Values estimated by a neural network for real and hypothetical materials (not calculations)

Calculations on Ta2HfRh in Fm-3m with ML-DFT-r2SCAN yield a shear modulus of 68 GPa. With ML-DFT-r2SCAN, we obtain for InGa7 in I4/mmm a shear modulus of 8.8 GPa. With ML-r2SCAN+U, we obtain for Ba2CoTaO6 in C2/m a shear modulus of 78 GPa. Calculations on SrCo2P2 in I4/mmm with ML-DFT-r2SCAN yield a shear modulus of 58 GPa. With ML-DFT-r2SCAN, we obtain for Sr7Ta3O15 in P1 a shear modulus of 48.2 GPa. With ML-DFT-r2SCAN, we obtain for Zn2ScNbN4 in Pc a shear modulus of 57 GPa. Calculations on Ca3SiH2 in Cmcm with ML-DFT-r2SCAN yield a shear modulus of 29.4 GPa. With ML-DFT-r2SCAN, we obtain for Hf4Zr7TaC12 in P3m1 a shear modulus of 187 GPa.